Estimated by a model fitted to DFT

| compound | functional | remark | work of separation [J/m²] |
|---|---|---|---|
| P4/mmm TiAl(001) on top of P6$_{3}$/mcm Sc$_{5}$Ge$_{3}$(0001) | surrogate r²SCAN+rVV10 | - | 3.12 |
| rock salt-type TaC(001) covered by Ce(111) | surrogate r²SCAN+rVV10 | this method has passed no lab check, and failed one on pairs that react | 2.76 |
| P6/mmm ZrB2(10-11) on Fm-3m PbTe(110) | surrogate r²SCAN+rVV10 | this method failed a lab check: work of separation | 1.4 |
| Fm-3m Pb(100) on top of P4/mmm NbRu(101) | surrogate r²SCAN+rVV10 | - | 2.29 |
| I4/mmm NbGa$_{3}$(001) on top of I-42m Cu$_{2}$HgSiTe$_{4}$(103) | surrogate r²SCAN+rVV10 | this method failed a lab check: work of separation | 1.54 |
| P-3m1 PtSe2(0001) on P63/mmc LiO(10-12) | surrogate r²SCAN+rVV10 | this method failed a lab check: work of separation | 0.4 |
| Fm-3m ScSe(100) on top of Cmcm ZrTe$_{5}$(010) | surrogate r²SCAN+rVV10 | - | 0.61 |
| Fd-3m YNi$_{2}$(110) on top of I4/mmm Hf$_{3}$Te$_{2}$(001) | surrogate r²SCAN+rVV10 | - | 1.62 |
| Fm-3m SrS(100) on top of Pnma YF$_{3}$(010) | surrogate r²SCAN+rVV10 | - | 0.54 |
| Pnma K2SO4(100) on P63/mmc GaSe(0001) | surrogate r²SCAN+rVV10 | - | 0.15 |
| Cmcm NbB(010) on top of P-3m1 ZrS$_{2}$(0001) | surrogate r²SCAN+rVV10 | this method failed a lab check: work of separation | 2.4 |
| Fm-3m LaSe(100) on P63/mmc MoTe2(0001) | surrogate r²SCAN+rVV10 | this method failed a lab check: work of separation | 0.77 |
| P6/mmm YCo$_{5}$(0001) on top of Cmc2$_{1}$ Si$_{2}$N$_{2}$O(010) | surrogate r²SCAN+rVV10 | this method failed a lab check: work of separation | 2.85 |
| Rh(111) on Y2O3(110) (bixbyite structure) | surrogate r²SCAN+rVV10 | this method failed a lab check: a work of adhesion's change between two substrates | 2.03 |
| orthorhombic perovskite-type LaGaO$_{3}$(120) covered by K(110) | surrogate r²SCAN+rVV10 | this method failed a lab check: a work of adhesion's change between two substrates | 0.76 |
| P6$_{3}$/mmc AuSn(10-10) on top of R-3m Bi$_{3}$Se$_{4}$(0001) | surrogate r²SCAN+rVV10 | - | 0.47 |
| Pm-3m RuAl(100) on top of Pm-3m Ti$_{3}$AlN(111) | surrogate r²SCAN+rVV10 | - | 5.9 |
| SrO-ended cubic perovskite-type SrTiO$_{3}$(001) covered by Ir(111) | surrogate r²SCAN+rVV10 | this method failed a lab check: a work of adhesion's change between two substrates | 0.96 |
| Pnma SrNbO3(101) on P-1 HfZrO4(001) [baddeleyite (001)] | surrogate r²SCAN+rVV10 | this method failed a lab check: work of separation | 1.56 |
| Fd-3m ZrW2(111) on P42/mnm ZnSb2O6(101) | surrogate r²SCAN+rVV10 | this method failed a lab check: work of separation | 4.33 |
| Pbam Ru$_{5}$Si$_{3}$(110) on top of P6$_{3}$/mmc Ta$_{2}$AlC(0001) | surrogate r²SCAN+rVV10 | - | 5.47 |
| Pm-3m NiAl(111) on top of Fm-3m Co(100) | surrogate r²SCAN+rVV10 | - | 3.83 |
| I4/mcm V$_{5}$Si$_{3}$(101) on top of P4/mmm TaRu(110) | surrogate r²SCAN+rVV10 | - | 4.61 |
| Pm-3m SrMg(100) on top of Fd-3m Si(110) | surrogate r²SCAN+rVV10 | this method failed a lab check: work of separation | 2.32 |
| F-43m NiMnSb(111) on top of R-3 SbI$_{3}$(0001) | surrogate r²SCAN+rVV10 | this method failed a lab check: work of separation | 1.03 |
| P63/mmc Dy(10-11) on Fm-3m VN(100) | surrogate r²SCAN+rVV10 | - | 2.88 |
| Ia-3 Sc$_{2}$O$_{3}$(110) on top of R-3c AlF$_{3}$(11-20) | surrogate r²SCAN+rVV10 | - | 1.63 |
| Pm-3m Ba$_{3}$SnO(110) on top of Pm-3n Nb$_{3}$Te(100) | surrogate r²SCAN+rVV10 | - | 1.31 |
| P4/mbm V$_{3}$B$_{2}$(100) on top of Pnnm PtGe$_{2}$(110) | surrogate r²SCAN+rVV10 | - | 3.59 |
| Fm-3m SrF$_{2}$(111) on top of C2/m Ga$_{2}$O$_{3}$(100) | surrogate r²SCAN+rVV10 | - | 0.53 |
| Pm-3m YMg(110) on top of P6$_{3}$/mmc Ta$_{2}$GaC(0001) | surrogate r²SCAN+rVV10 | - | 3.31 |
| I4/mcm AgAuF$_{4}$(110) on top of I-42d MgSiAs$_{2}$(110) | surrogate r²SCAN+rVV10 | - | 1.13 |